Neural-network predictions for possibly hypothetical materials:

According to ML-r²SCAN, Pt3Hf on amorphous SiO2 (remark: a learned potential made the glass) has a unrelaxed work of separation of 0.7 J/m².
According to ML-r²SCAN, the Nb3Si–amorphous SiO2 interface (remark: a learned potential made the glass) has a unrelaxed work of separation of 1.4 J/m².
According to ML-r²SCAN, AgCd on amorphous HfSiO4 (remark: a learned potential made the glass) has a unrelaxed work of separation of 0.3 J/m².
At the ML-r²SCAN level, the LaY–amorphous HfO2 interface (remark: a learned potential made the glass) shows a unrelaxed work of separation of 3.4 J/m².
At the ML-r²SCAN level, the Sc–amorphous Al2O3 interface, with 2 interfacial O atoms per nm² (remark: a learned potential made the glass) shows a unrelaxed work of separation of 4.2 J/m².
According to ML-r²SCAN, the crystalline Mo3VN4–amorphous HfSiO4 interface, with 4.5 interfacial O atoms per nm² (remark: a learned potential made the glass) has a unrelaxed work of separation of 2.1 J/m².
According to ML-r²SCAN, the crystalline TaZrC2–amorphous Al2O3 interface, with 4.5 interfacial O atoms per nm² (remark: a learned potential made the glass) has a unrelaxed work of separation of 2.5 J/m².
According to ML-r²SCAN, the crystalline Zr3MoC4–amorphous HfO2 interface (remark: a learned potential made the glass) has a unrelaxed work of separation of 1.8 J/m².
At the ML-r²SCAN level, the AuZr–amorphous HfO2 interface (remark: a learned potential made the glass) shows a unrelaxed work of separation of 3.0 J/m².
According to ML-r²SCAN, the largely disordered Os3Ca–amorphous ZrO2 interface (remark: a learned potential made the glass) has a unrelaxed work of separation of 3.9 J/m².
According to ML-r²SCAN, the MnNb–amorphous Al2O3 interface, with 4.5 interfacial O atoms per nm² (remark: a learned potential made the glass) has a unrelaxed work of separation of 2.4 J/m².
At the ML-r²SCAN level, TlHf on amorphous SiO2 (remark: a learned potential made the glass) shows a unrelaxed work of separation of 0.3 J/m².
At the ML-r²SCAN level, Pt3Cr on amorphous HfO2 (remark: a learned potential made the glass) shows a unrelaxed work of separation of 2.1 J/m².
According to ML-r²SCAN, crystalline W3CrN4 on amorphous Al2O3 (remark: a learned potential made the glass) has a unrelaxed work of separation of 1.3 J/m².
At the ML-r²SCAN level, the Cr3Hf–amorphous HfO2 interface, with 4.5 interfacial O atoms per nm² (remark: a learned potential made the glass) shows a unrelaxed work of separation of 3.5 J/m².
According to ML-r²SCAN, the Sr3Ru–amorphous HfSiO4 interface (remark: a learned potential made the glass) has a unrelaxed work of separation of 2.4 J/m².
At the ML-r²SCAN level, the crystalline Au3MoC4–amorphous ZrO2 interface, with 4.5 interfacial O atoms per nm² (remark: a learned potential made the glass) shows a unrelaxed work of separation of 2.9 J/m².
According to ML-r²SCAN, crystalline ZrBaC2 on amorphous ZrO2 (remark: a learned potential made the glass) has a unrelaxed work of separation of 2.7 J/m².
According to ML-r²SCAN, the Nb3Ir–amorphous Al2O3 interface (remark: a learned potential made the glass) has a unrelaxed work of separation of 2.7 J/m².
According to ML-r²SCAN, the largely disordered AgTl–amorphous HfO2 interface, with 7 interfacial O atoms per nm² (remark: a learned potential made the glass) has a unrelaxed work of separation of 2.8 J/m².
According to ML-r²SCAN, the Sr3Au–amorphous Al2O3 interface, with 7 interfacial O atoms per nm² (remark: a learned potential made the glass) has a unrelaxed work of separation of 2.4 J/m².
At the ML-r²SCAN level, Sb3Mn on amorphous SiO2 (remark: a learned potential made the glass) shows a unrelaxed work of separation of 0.0 J/m².
At the ML-r²SCAN level, the crystalline RuN–amorphous HfO2 interface (remark: a learned potential made the glass) shows a unrelaxed work of separation of 1.8 J/m².
According to ML-r²SCAN, the largely disordered La–amorphous ZrO2 interface (remark: a learned potential made the glass) has a unrelaxed work of separation of 4.2 J/m².